Estimates for ideal, clean interfaces

Q: What does ML-estimated r2SCAN+rVV10 give for a film of Gd2BiO2(001) on α-W(111)?
A: The work of separation is 3.3 J/m^2.

Task: estimate the ML-estimated r2SCAN+rVV10 result for Fddd TiGe2(010) on P21/c Co2Al9(001).
Answer: work of separation 2.39 J/m^2